# Predictions of a model fitted to DFT for known or invented materials

ML-r²SCAN+rVV10 run on amorphous In79Mg18Sn3 oxide (remark: a learned potential made the glass) finished: formation energy = -1.93 eV/atom
ML-r²SCAN run on YAgOS (space group Pcca) finished: energy of formation = -2.18 eV per atom
an ML model of the study of a defect (r²SCAN, against HSE06's band edges) run on La₂S₃ (space group Fddd), S-site N (remark: further charges may be stable) finished: defect's formation energy in mid-gap, under the growth that favours it = 2.16 eV
ML-r²SCAN run on AcZnIO₆ (space group P312) finished: energy of formation = -1.68 eV per atom
ML-r²SCAN+rVV10 run on amorphous Ge57As19Sb8Sn16 (remark: a learned potential made the glass) finished: Young's modulus = 57 GPa
ML-r²SCAN with HSE06's shift run on melt-quenched amorphous Te-Se-Zr (16 at.% Se and 14 at.% Zr, balance Te) (remark: a learned potential made the glass; this method failed a lab check) finished: estimated Tauc gap = 0.74 eV
ML-r²SCAN+rVV10 run on LiYSiSe₄ (space group P1) finished: mean lattice thermal conductivity with one isotope of each element at 300 K by the Boltzmann equation in r2SCAN = 1.46 W/(m K)
ML-r²SCAN run on Zr₃Ta₃C (space group Fd3̄m) finished: bulk modulus = 156 GPa